Machine-learning estimates, not calculations

Compound & Theory & Remark & Result \\
\hline
Pt(111) [Fm-3m]/LaPd₃(110) [Pm-3m] & ML-predicted r2SCAN+rVV10 & - & work of separation per unit area 3.43 J/m2 \\
V₂GaC(0001) [P6₃/mmc]/HoTl(111) [Pm-3m] & ML-predicted r2SCAN+rVV10 & - & work of separation per unit area 2.96 J/m2 \\
NiSb₂(101) [Pnnm]/CaCl₂(010) [Pnnm] & ML-predicted r2SCAN+rVV10 & this method failed a lab check: work of separation & work of separation per unit area 0.33 J/m2 \\
P63/mmc Hf(0001) on P63mc InN(11-20) & ML-predicted r2SCAN+rVV10 & this method failed a lab check: work of separation & work of separation per unit area 4.82 J/m2 \\
Nb₂B₃(010) [Cmcm]/FeSe₂(010) [Pnnm] & ML-predicted r2SCAN+rVV10 & this method failed a lab check: work of separation & work of separation per unit area 2.38 J/m2 \\
MgSe₂(100) [Pa-3]/SrZnO₂(101) [Pnma] & ML-predicted r2SCAN+rVV10 & - & work of separation per unit area 0.53 J/m2 \\
MnPt(001) [P4/mmm]/SrRuO₃(010) [Pnma] & ML-predicted r2SCAN+rVV10 & - & work of separation per unit area 4.89 J/m2 \\
Ir₂P(111) [Fm-3m]/Ni₃Ge(111) [Pm-3m] & ML-predicted r2SCAN+rVV10 & - & work of separation per unit area 3.52 J/m2 \\
Fm-3m VH2(110) on P4/nmm SnO(001) & ML-predicted r2SCAN+rVV10 & this method failed a lab check: work of separation & work of separation per unit area 0.74 J/m2 \\
InTe(100) [Fm-3m]/GaP(100) [F-43m] & ML-predicted r2SCAN+rVV10 & this method failed a lab check: work of separation & work of separation per unit area 0.95 J/m2 \\
Ba(110) deposited on Si₃N₄(0001) (β-silicon nitride type) & ML-predicted r2SCAN+rVV10 & this method failed its lab check & interface separation energy 2.11 J/m2 \\
Fm-3m NbN(100) on Pm-3m ThRh3(110) & ML-predicted r2SCAN+rVV10 & - & work of separation per unit area 3.21 J/m2 \\
I4/mmm In(101) on F-43m InAs(110) & ML-predicted r2SCAN+rVV10 & this method failed a lab check: work of separation & work of separation per unit area 0.71 J/m2 \\
CaZrO₃(010) [Pnma]/LiCl(100) [Fm-3m] & ML-predicted r2SCAN+rVV10 & - & work of separation per unit area 0.72 J/m2 \\
MoO₂(10-1) [P2₁/c]/TaNi₃(100) [Pmmn] & ML-predicted r2SCAN+rVV10 & - & work of separation per unit area 2.54 J/m2 \\
Im-3m Na(110) on Fdd2 Sr3P4(100) & ML-predicted r2SCAN+rVV10 & this method failed a lab check: work of separation & work of separation per unit area 0.83 J/m2 \\